A fitted model's guesses for known or invented materials.

Within ML-HSE, KTl3Zn2B4Se10 in P-1 is found to have a predicted band gap of 2.70 eV.
PtGe2Se6 in C2/m was studied in ML-r²SCAN+rVV10 (remark: without LO-TO splitting), where its highest zone-center phonon equals 278 cm⁻¹.